Surrogate-model predictions

GaAs (F-43m), Hf migration by the interstitial mechanism, zinc-blende, charge +2 by surrogate HSE => migration barrier 1.71 eV